Estimates from a network trained on simulations for possibly hypothetical materials (not simulated directly).

At the ML-r2SCAN meta-GGA level, a neutral missing Hf atom in Hf2Ag (P4_2/mnm) (in the hafnium-rich limit) shows a formation energy of 2.82 eV.
According to ML-r2SCAN meta-GGA, a neutral V vacancy in VCo3Ni12 (Pcca) (V-rich) has a formation energy of 2.43 eV.
At the ML-r2SCAN meta-GGA level, a neutral missing O atom in InRuO4 (I4_1md) (in the oxygen-rich limit) shows a formation energy of 2.61 eV.
According to ML-r2SCAN meta-GGA, a neutral missing Au atom in Ca5Pt2Au2 (Cmce) (in the gold-rich limit) has a formation energy of 1.53 eV.
According to ML-r2SCAN meta-GGA, a neutral missing Pd atom in PdTaC2 (R-3m) (in the palladium-rich limit) has a formation energy of 1.10 eV.
According to ML-r2SCAN meta-GGA, a neutral missing B atom in SrMn2B6 (Immm) (in the boron-rich limit) has a formation energy of 2.02 eV.
At the ML-r2SCAN+rVV10 level, a neutral missing Ag atom in Ag3MgTe4 (I-42m) (in the silver-rich limit) shows a formation energy of 0.94 eV.
According to ML-r2SCAN+U, a neutral missing O atom in Co3MnO8 (R-3m) (in the oxygen-rich limit) has a formation energy of 1.95 eV.
At the ML-r2SCAN meta-GGA level, a neutral O vacancy in Cr2TiIrO6 (P21/c) (O-rich) shows a formation energy of 4.34 eV.
According to ML-r2SCAN meta-GGA, a neutral missing Cu atom in Cu5Au4Fe4 (I4/m) (in the copper-rich limit) has a formation energy of 0.84 eV.
At the ML-r2SCAN meta-GGA level, a neutral missing Fe atom in Fe4Co3 (R-3m) (in the iron-rich limit) shows a formation energy of 2.01 eV.
According to ML-r2SCAN meta-GGA, a neutral missing Mo atom in LiCaYMoO6 (Pc) (in the molybdenum-rich limit) has a formation energy of 13.89 eV.
At the ML-r2SCAN meta-GGA level, a neutral Ca vacancy in CaZn4Sn3 (P4/mmm) (Ca-rich) shows a formation energy of 2.12 eV.
At the ML-r2SCAN meta-GGA level, a neutral O vacancy in TiPt2O4 (P42/mbc) (O-rich) shows a formation energy of 3.44 eV.
At the ML-r2SCAN meta-GGA level, a neutral Mo vacancy in GaMo4Te8 (F-43m) (Mo-rich) shows a formation energy of 1.64 eV.
At the ML-r2SCAN meta-GGA level, a neutral missing O atom in BaTiO3 (P2_12_12_1) (in the oxygen-rich limit) shows a formation energy of 5.84 eV.
According to ML-r2SCAN+rVV10, a neutral Lu vacancy in Lu4PtS3 (Cmmm) (Lu-rich) has a formation energy of 2.38 eV.
At the ML-r2SCAN meta-GGA level, a neutral missing Au atom in ScZrAu2 (P2/c) (in the gold-rich limit) shows a formation energy of 2.28 eV.
According to ML-r2SCAN meta-GGA, a neutral Mn vacancy in LaMn2Au3 (Cmcm) (Mn-rich) has a formation energy of 0.98 eV.
At the ML-r2SCAN meta-GGA level, a neutral missing O atom in Ni2Sn7O12 (P-3m1) (in the oxygen-rich limit) shows a formation energy of 3.35 eV.
According to ML-r2SCAN meta-GGA, a neutral missing P atom in Fe4P3 (Cmcm) (in the phosphorus-rich limit) has a formation energy of 2.10 eV.
At the ML-r2SCAN meta-GGA level, a neutral missing In atom in ordered Zn2Ga2.5In0.5 (P4/m) (in the indium-rich limit) shows a formation energy of 0.23 eV.
According to ML-r2SCAN meta-GGA, a neutral missing Zn atom in Sr7YZn10Ga3Sn (Pmm2) (in the zinc-rich limit) has a formation energy of 0.72 eV.
At the ML-r2SCAN meta-GGA level, a neutral missing Al atom in Zr6CoAl2 (P-62m) (in the aluminum-rich limit) shows a formation energy of 2.95 eV.
At the ML-r2SCAN meta-GGA level, a neutral missing B atom in NdZrCrB6 (Pbam) (in the boron-rich limit) shows a formation energy of 2.95 eV.
At the ML-r2SCAN+U level, a neutral missing O atom in Na3Ba2UO6 (C2/m) (in the oxygen-rich limit) shows a formation energy of 5.91 eV.
According to ML-r2SCAN meta-GGA, a neutral missing C atom in Ta3Mo3C (P4/nmm) (in the carbon-rich limit) has a formation energy of 2.24 eV.
At the ML-r2SCAN+rVV10 level, a neutral missing Bi atom in CrBiSb (C2) (in the bismuth-rich limit) shows a formation energy of 1.13 eV.
At the ML-r2SCAN meta-GGA level, a neutral missing Ta atom in ordered Ta0.5Nb0.5W7 (Cmmm) (in the tantalum-rich limit) shows a formation energy of 4.19 eV.
At the ML-r2SCAN+U level, a neutral missing O atom in La2MgO4 (Cmce) (in the oxygen-rich limit) shows a formation energy of 6.48 eV.
At the ML-r2SCAN meta-GGA level, a neutral missing Pd atom in V2Rh3Pd3 (Pmmm) (in the palladium-rich limit) shows a formation energy of 1.90 eV.
According to ML-r2SCAN+U, a neutral missing O atom in Y2FeCrO6 (P2_1/c) (in the oxygen-rich limit) has a formation energy of 5.31 eV.